Estimates, from a fitted model

Columns: ML-estimated rigidity modulus [GPa]; ML-estimated total thermal conductivity [W/(m K)]; ML-estimated θ_D [K]; ML-estimated bulk modulus B [GPa]; ML-estimated highest phonon frequency [cm⁻¹]
Cl3N8 is 4.27, 2.5, 180, 6.9, 1867
VAlS is 76, 6.6, 510, 116, 443
LiNiHSO5 is 36.6, 3.2, 510, 67, 2283
Nb0.8407B2Os0.0443 is 217, 69, 830, 291, 832
Ce3Si2 is 30.0, 1.4, 230, 52, 292
B6Ge is 60, 37, 630, 126, 1199
Y0.4Gd1.6O3 is 61, 4.5, 390, 137, 603
MnGd0.04Cu1.96 (Fd-3m) is 47.4, 35, 340, 107, 272
K2La is 2.56, 18, 110, 6.5, 131
Y3Sn2 is 42.9, 2.0, 270, 64, 195
Ho2CuB4Se10 is 26.5, 1.5, 250, 59, 682
K2Eu2MgZn2As4 is 24.9, 1.7, 240, 37.3, 254
NbC0.482O0.482 is 126, 29, 460, 260, 644
Zn0.75Mg2.25Sn2O7 is 82, 6.5, 550, 168, 713
EuAl0.24Ni4.76 is 63, 27, 350, 136, 319
Ba2NdPd3O7 is 53, 5.0, 340, 118, 589